crystal	space group	system	theory	remark	result
Na₁₃Si₃	Im3̄m	-	ML-DFT-r2SCAN	-	energy of formation 0.0 eV/atom
Na₂BiTaO₆	P2₁/c	-	ML-r2SCAN+rVV10	-	hole mass 4 m_e
P₁₀H₉N₃O₂S₂	P1̄	-	ML-r2SCAN+rVV10	-	hole mass 5 m_e
C₁₄H₁₂N₂O₄SZn	P1̄	-	ML-r2SCAN+U	-	mean electron mass 8 m_e
β-Al₀.₂₅In₀.₂₅Ga₁.₅O₃/β-Ga₁.₇₅In₀.₂₅O₃ heterojunction, coherently strained to (001)-oriented β-AlGaO₃	-	-	an ML model of a dielectric-dependent hybrid + spin-orbit coupling	this method failed a lab check	electron barrier from the first layer into the second -0.2 eV
K₂VCl₆	P4₂/mnm	-	ML-r2SCAN+U and HSE06	-	static permittivity 8
MnAlGe	Cm	(001) surface	ML-DFT-r2SCAN	-	surface energy 1.0 J/m2
Cu₆Mn₂Au	Immm	-	ML-DFT-r2SCAN	-	estimated band gap 0.0 eV
Gd2WO6	P2/c	neutral W vacancy, W-rich	ML-DFT-r2SCAN	-	defect formation energy 14.7 eV
LaWTlN	P4/nmm	(100) face	ML-DFT-r2SCAN	-	surface energy 1.1 J/m2
Cu₃TaSe₂S₂	Cmm2	Hf_Ta center	an ML model of the study of a defect (r2SCAN, against HSE06's band edges)	further charges may be stable	defect's formation energy in mid-gap, under the growth that favours it 0.3 eV
AlO(OH) bilayer	-	-	ML-r2SCAN+rVV10	this method failed a lab check	work of separation 0.93 J/m²
Rh3Fe6Ir3Ga4	Cm	-	ML-DFT-r2SCAN	-	bulk modulus 209 GPa
La₃CuSn₃	C2/m	-	ML-DFT-r2SCAN	-	plasma frequency 1.5 eV
ZrSiTe/single-layer WS₂ contact	-	-	ML-r2SCAN+rVV10	-	unrelaxed work of separation 0.3 J/m²
Ti₇IrO₅	C2/m	(201) face	ML-DFT-r2SCAN	-	adsorption energy of OOH by r2SCAN 1.7 eV
ThAuZn₂	Cmcm	-	ML-DFT-r2SCAN	-	energy of formation -0.5 eV/atom
Sr2PH	P21/c	-	ML-r2SCAN+rVV10	-	shear modulus 26 GPa
LaAgAl₄	C2/m	-	ML-DFT-r2SCAN	-	plasma frequency 3.6 eV
Ca2MgSO6	P21/c	-	ML-DFT-r2SCAN	-	static permittivity 13
Li2Sc12Cu5Sb2P3	Pm	-	ML-DFT-r2SCAN	without LO-TO splitting	top optical phonon 367 cm-1
CuGaGe2P4	Pc	Ge on Cu's site	ML-r2SCAN with HSE06 band edges	further charges may be stable	transition level above valence band (+1/0) 1.3 eV
Fe₃SeS₂F₂₁	P2₁/c	-	ML-r2SCAN+U and HSE06	-	static permittivity 5.9
Ca3Ni2O5	Immm	-	ML-r2SCAN+U	-	static permittivity 13
Y₂₈AlZn₂₁Cu₁₀	Cm	(010) face	ML-RPBE	-	adsorption energy of OOH by RPBE 1.3 eV
YI₃(0001) [R3̄] deposited on BaF₂(110) [Fm3̄m]	-	-	ML-r2SCAN+rVV10	this method failed a lab check	work of separation 0.2 J/m²
Te₀.₄₈Se₀.₃₄Sb₀.₁₃Si₀.₀₅ glass	-	-	an ML model of a learned potential	-	density 5.2 g/cm³
SnSi7Te8	R3m	interstitial In	an ML model of the study of a defect (r2SCAN+rVV10, against HSE06's band edges)	further charges may be stable	defect's formation energy in mid-gap, under the growth that favours it 2.4 eV
PtAu₂CrO₆	Imm2	-	ML-DFT-HSE06	-	estimated band gap 0.1 eV
Nb₂CS₂/single-layer MoSe₂ contact	-	-	ML-r2SCAN+rVV10 with HSE06 band edges	this method failed a lab check	electron barrier 1.6 eV
BaScNaTe3	Cmcm	-	ML-DFT-HSE06	-	estimated band gap 1.4 eV
ZnIn₂SiN₄	Pmn2₁	(110) face	ML-DFT-r2SCAN	-	ionization energy 5.2 eV